GaPt2 (space group P-3m1) by ML-r²SCAN+rVV10 → volume 15.2 Å³ per atom
Cd3Ga2O6 (space group P-1) by ML-r²SCAN+SOC → valence spin splitting coefficient α 0.0000 eV Å